Estimated by a model fitted to DFT

Calculations on a pair made of a Pt substitutional and the Mn interstitial in diamond cubic silicon [Fd-3m] with surrogate HSE (remark: shallow levels aren't counted) yield a (2+/+) level relative to the valence band maximum of 0.04 eV.

With surrogate HSE, we obtain for a pair made of a substitutional Fe impurity at the Ga site and a substitutional Re impurity at the Ga site in beta-gallium oxide (remark: shallow levels aren't counted) a (2+/+) level relative to the valence band maximum of 2.38 eV.

With ML-predicted HSE, we obtain for O on Zr's site next to interstitial Be in monoclinic ZrO2 [P21/c] (remark: shallow levels aren't counted) a (3+/2+) level relative to the valence band maximum of 0.83 eV.

Calculations on a pair made of a substitutional Ti impurity at the Hf site and the Mn interstitial in monoclinic hafnium oxide [P2$_{1}$/c] with surrogate HSE (remark: shallow levels aren't counted) yield a (3+/2+) level relative to the valence band maximum of 2.15 eV.

With estimated HSE, we obtain for a pair made of a substitutional Br impurity at the O site and a substitutional S impurity at the O site in alpha-quartz silica [P3$_{2}$21] (remark: shallow levels aren't counted) a (+/-) level relative to the valence band maximum of 5.53 eV.

With ML-predicted HSE, we obtain for a pair made of a substitutional C impurity at the O site and a substitutional Cu impurity at the Hf site in hafnon (hafnium silicate) (remark: shallow levels aren't counted) a (5+/3+) level relative to the valence band maximum of 1.34 eV.

Calculations on a pair made of a substitutional H impurity at the C site and a substitutional S impurity at the C site in 4H-silicon carbide with estimated HSE (remark: shallow levels aren't counted) yield a (2+/+) level relative to the valence band maximum of 0.31 eV.

Calculations on S on O's site next to Zr on Be's site in wurtzite BeO [P63mc] with ML-predicted HSE (remark: shallow levels aren't counted) yield a (0/2-) level relative to the valence band maximum of 8.49 eV.

With ML-HSE, we obtain for a pair made of a substitutional C impurity at the Hf site and a substitutional Si impurity at the Zr site in HZO (HfZrO$_{4}$) [Pc] (atomically ordered alloy) (remark: shallow levels aren't counted) a (2+/+) level relative to the valence band maximum of 0.83 eV.

Calculations on a pair made of a substitutional Y impurity at the Ga site and a substitutional Zn impurity at the Ga site in wurtzite gallium nitride with estimated HSE (remark: shallow levels aren't counted) yield a (0/-) level relative to the valence band maximum of 0.4 eV.

Calculations on a pair made of the Co interstitial and the Na interstitial in diamond-cubic germanium [Fd-3m] with ML-estimated HSE (remark: shallow levels aren't counted) yield a (2+/0) level relative to the valence band maximum of 0.65 eV.

Calculations on interstitial Fe next to interstitial H in beta-Si3N4 [P63/m] with estimated HSE (remark: shallow levels aren't counted) yield a (0/-) level relative to the valence band maximum of 4.21 eV.